Machine-learning estimates, not calculations

Within surrogate HSE06, the Au_Si–Pt_Si pair in diamond cubic Si (remark: shallow levels aren't counted) is found to have a (−1/0) CTL above the VBM of 0.57 eV.